Output of a DFT surrogate for materials that may not exist:

amorphous zirconium lanthanum yttrium oxide (Zr0.4La0.31Y0.29O1.7) by ML-r2SCAN+rVV10 (remark: a learned potential made the glass) => density 5.64 g/cm³
amorphous Al67La30Hf3 oxide by ML-r2SCAN+rVV10 (remark: a learned potential made the glass) => density 4.53 g/cm³
amorphous aluminum silicon hafnium oxide (Al0.46Si0.46Hf0.08O1.77) by ML-r2SCAN+rVV10 (remark: a learned potential made the glass) => density 3.18 g/cm³
amorphous zinc scandium oxide (Zn0.59Sc0.41O1.205) by ML-r2SCAN+rVV10 (remark: a learned potential made the glass) => density 4.78 g/cm³
amorphous Al43Si44La13 oxide by ML-r2SCAN+rVV10 (remark: a learned potential made the glass) => density 3.22 g/cm³
amorphous Zr55Ni38Si7 oxide by ML-r2SCAN+rVV10 (remark: a learned potential made the glass) => density 5.35 g/cm³
amorphous Sn76Zn17Ga7 oxide by ML-r2SCAN+rVV10 (remark: a learned potential made the glass) => density 6.41 g/cm³
amorphous Hf54Si26Al20 oxynitride with 35% N by ML-r2SCAN+rVV10 (remark: a learned potential made the glass) => density 7.02 g/cm³
amorphous N58Y42 oxide by ML-r2SCAN+rVV10 (remark: a learned potential made the glass) => density 4.33 g/cm³
amorphous H-Fe-Co (33 at.% Fe and 32 at.% Co, balance H) by ML-r²SCAN (remark: a learned potential made the glass) => density 7.19 g/cm³
Co-Sc-Ge glass (18 at.% Sc and 7 at.% Ge, balance Co) by ML-r²SCAN (remark: a learned potential made the glass) => density 7.28 g/cm³
amorphous Hf58Al42 oxynitride with 43% N by ML-r2SCAN+rVV10 (remark: a learned potential made the glass) => density 7.63 g/cm³
amorphous Te14Ge10S76 by ML-r2SCAN+rVV10 (remark: a learned potential made the glass) => density 2.88 g/cm³
amorphous Te-Ge-Se-Ga (29 at.% Ge, 27 at.% Se and 6 at.% Ga, balance Te) by ML-r2SCAN+rVV10 (remark: a learned potential made the glass) => density 5.02 g/cm³
amorphous Si48Ni35La17 by ML-r²SCAN (remark: a learned potential made the glass) => density 5.87 g/cm³
amorphous P21.9Al15.2O34N29 by ML-r2SCAN+rVV10 (remark: a learned potential made the glass) => density 2.94 g/cm³
amorphous Ti85Cr15 oxide by ML-r2SCAN+rVV10 (remark: a learned potential made the glass) => density 4.04 g/cm³
amorphous Zn-In-W-O (cation ratio Zn:In:W = 78:14:8) by ML-r2SCAN+rVV10 (remark: a learned potential made the glass) => density 6.10 g/cm³
amorphous Te-Sb-N (24 at.% Sb and 12 at.% N, balance Te) by ML-r2SCAN+rVV10 (remark: a learned potential made the glass) => density 5.69 g/cm³
amorphous La42.4Te2.7O26.9N28 by ML-r2SCAN+rVV10 (remark: a learned potential made the glass) => density 6.03 g/cm³
Zr-W-Y glass (28 at.% W and 21 at.% Y, balance Zr) by ML-r²SCAN (remark: a learned potential made the glass) => density 8.41 g/cm³
amorphous indium aluminum zinc gallium oxide (In0.43Al0.26Zn0.17Ga0.14O1.415) by ML-r2SCAN+rVV10 (remark: a learned potential made the glass) => density 5.55 g/cm³
amorphous Te-S-N (32 at.% S and 9 at.% N, balance Te) by ML-r2SCAN+rVV10 (remark: a learned potential made the glass) => density 4.71 g/cm³
amorphous Ge-Ag-Te (33 at.% Ag and 21 at.% Te, balance Ge) by ML-r2SCAN+rVV10 (remark: a learned potential made the glass) => density 6.79 g/cm³